formula & functional & remark & electron barrier height [eV] \\
\hline
Pd$_{5}$B$_{2}$ in contact with GaN(10$\bar{1}$0) & ML-r2SCAN with HSE06 band edges & this method failed a lab check & 0.94 \\
ScPt on Cd2SeTe(001) & ML-r2SCAN with HSE06 band edges & this method failed a lab check & -0.13 \\
ScCu$_{2}$Ga in contact with BAs(001) & ML-r2SCAN with HSE06 band edges & this method failed a lab check & 1.03 \\
Ni$_{3}$Sn$_{4}$ in contact with InGaP$_{2}$(001) & ML-r2SCAN with HSE06 band edges & this method failed a lab check & 0.92 \\